Learned estimates of DFT results for materials that may not exist (not simulated directly):

La2YWO3N3 [P21, monoclinic], (100) facet; ML-r2SCAN meta-GGA; ionization potential (IP): 4.7 eV
CdHfO3 [Pnma], (120) surface; ML-r2SCAN meta-GGA; ionization potential (IP): 6.3 eV
GaZrF5 [C2/c, monoclinic], (110) facet; ML-r2SCAN meta-GGA; ionization potential (IP): 6.9 eV
CsSb3O8 [P-3m1, trigonal], (11-20) facet; ML-r2SCAN+rVV10; ionization potential (IP): 7.0 eV
ZnSnN2 [Pna21], (100) surface; ML-r2SCAN+rVV10; ionization potential (IP): 5.4 eV
Li3Nd2(BO3)3 [P21/c, monoclinic], (100) facet; ML-r2SCAN meta-GGA (remark: 4f levels left out); ionization potential (IP): 5.3 eV
Au2SnS3 [Cmc21], (001) surface; ML-r2SCAN+rVV10; ionization potential (IP): 6.0 eV
C2O2Cl2 [Pbca, orthorhombic], (100) facet; ML-r2SCAN+rVV10; ionization potential (IP): 7.2 eV
sodium indate [I41/amd, tetragonal], (100) facet; ML-r2SCAN+rVV10; ionization potential (IP): 5.1 eV
Pb2PtPuO6 [P-1, triclinic], (011) facet; ML-r2SCAN meta-GGA; ionization potential (IP): 4.7 eV
NaSi2As3 [P42/nmc, tetragonal], (100) facet; ML-r2SCAN+rVV10; ionization potential (IP): 4.6 eV
K2NaLiNb4O8 [P-3m1], (11-20) surface; ML-r2SCAN+rVV10; ionization potential (IP): 2.5 eV
GeAlTe [Pnma, orthorhombic], (101) facet; ML-r2SCAN+rVV10; ionization potential (IP): 4.9 eV
YAl7V24O72 [P-1], (01-1) surface; ML-r2SCAN+rVV10; ionization potential (IP): 8.1 eV
gadolinium pyrogermanate [Pnma, orthorhombic], (100) facet; ML-r2SCAN meta-GGA; ionization potential (IP): 7.0 eV
Cs8Pa6O19 [R-3, rhombohedral], (11-20) facet; ML-r2SCAN meta-GGA; ionization potential (IP): 3.3 eV
Na2BaMgI6 [P21], (10-1) surface; ML-r2SCAN meta-GGA; ionization potential (IP): 6.4 eV
Rb2AsF5 [Cmcm, orthorhombic], (130) facet; ML-r2SCAN meta-GGA; ionization potential (IP): 6.1 eV
LiInTiO4 [Pnma], (010) surface; ML-r2SCAN meta-GGA; ionization potential (IP): 6.6 eV
Nb2SiO7 [P2/c, monoclinic], (001) facet; ML-r2SCAN meta-GGA; ionization potential (IP): 8.2 eV
Al2GeO5 [I41/amd, tetragonal], (001) facet; ML-r2SCAN meta-GGA; ionization potential (IP): 7.6 eV
B2N2Se [P2, monoclinic], (10-1) facet; ML-r2SCAN meta-GGA; ionization potential (IP): 5.3 eV
K2ZnSiTe4 [I-42m, tetragonal], (110) facet; ML-r2SCAN+rVV10; ionization potential (IP): 3.3 eV
Cs2Sc3SeS3Cl7 [Pmmn, orthorhombic], (012) facet; ML-r2SCAN+rVV10; ionization potential (IP): 5.3 eV